Compound  Symmetry  System  Functional  Remark  Result
RbCO2F  No. 8  -  ML-HSE06 hybrid DFT  -  high-frequency dielectric constant ε_∞ 2.0
Cm InGa3N4(010) [wurtzite (11-20)] on R-3c LaAlO3(11-20)  -  -  ML-r2SCAN+rVV10 with HSE06 band edges  -  VBO (film relative to the substrate) 1.8 eV
Na4VO4  No. 2  -  ML-r2SCAN+U  -  bulk modulus K 55 GPa
GaSe  No. 194  H_i  an ML model of the study of a defect (r2SCAN+rVV10, against HSE06's band edges)  further charges may be stable  defect formation energy at mid-gap under the most favorable growth conditions 1.8 eV
ScGa2N3  No. 36  Vac_Ga  ML-r2SCAN with HSE06 band edges  further charges may be stable  (0/1−) thermodynamic transition level above the valence band edge 1.6 eV
MnSc2S4  Fd-3m  neutral Sc vacancy, Sc-rich  ML-r2SCAN meta-GGA  -  ΔE_f 8.7 eV
CaTb2Se4  Pnma  (101) surface  ML-r2SCAN+rVV10  -  surface energy per unit area 0.8 J m-2
Ca3PdSb2  No. 62  -  ML-r2SCAN+rVV10  -  ΔH_f -1.1 eV atom⁻¹
Cs2Li2CuSbSe4  C222  (010) surface  ML-r2SCAN meta-GGA  -  ionization energy 1.9 eV
V2Co3Ni2Te4Se8  No. 8  -  ML-r2SCAN+rVV10  -  bulk modulus K 55 GPa
Mg3P2  No. 206  Sc_Mg  ML-HSE06 hybrid DFT  further charges may be stable  (1+/0) thermodynamic transition level above the valence band edge 2.1 eV
P21/c Ba3As14(010) on P63/mmc AgAlO2(10-10)  -  -  ML-r2SCAN+rVV10 with HSE06 band edges  -  VBO (film relative to the substrate) 1.3 eV